Task: estimate the ML-r2SCAN result for the (01-18) surface plane of Ca<sub>4</sub>S<sub>3</sub>Se [R-3m].
Answer: E<sub>vac</sub> − E<sub>VBM</sub> 4.88 eV

Q: What does ML-r²SCAN+U give for the (001) surface plane of CuO<sub>6</sub>P<sub>2</sub> [I4<sub>1</sub>/a]?
A: The E<sub>vac</sub> − E<sub>VBM</sub> is 8.46 eV.

Q: What does ML-r2SCAN give for the (100) surface plane of Al<sub>5</sub>As<sub>4</sub>P [C2]?
A: The E<sub>vac</sub> − E<sub>VBM</sub> is 5.73 eV.

Task: estimate the ML-r2SCAN result for the (0001) surface of Sr18Nb12SnO49 [P321].
Answer: E<sub>vac</sub> − E<sub>VBM</sub> 3.97 eV

Task: estimate the ML-r²SCAN+rVV10 result for the (11-20) surface plane of HfN<sub>2</sub>Zn [R3m].
Answer: E<sub>vac</sub> − E<sub>VBM</sub> 4.42 eV

Q: What does ML-r2SCAN give for the (331) surface plane of BiKTe<sub>2</sub> [Fd-3m]?
A: The E<sub>vac</sub> − E<sub>VBM</sub> is 4.60 eV.

Q: What does ML-r2SCAN give for the (100) surface plane of Ag<sub>2</sub>Se<sub>2</sub>Sr [I4<sub>1</sub>/amd]?
A: The E<sub>vac</sub> − E<sub>VBM</sub> is 5.13 eV.

Q: What does ML-r2SCAN give for the (0001) surface of ZnPdTeO6 [P312, trigonal]?
A: The E<sub>vac</sub> − E<sub>VBM</sub> is 7.83 eV.